Estimates from a network trained on simulations for materials that may not exist (not calculations)

CuTe in contact with Ga2AsSb(110) was studied in ML-r²SCAN, where its areal energy density of the interface equals 0.32 J m⁻².
YZn in contact with GaN(0001) was studied in ML-r²SCAN, where its areal energy density of the interface equals 0.15 J m⁻².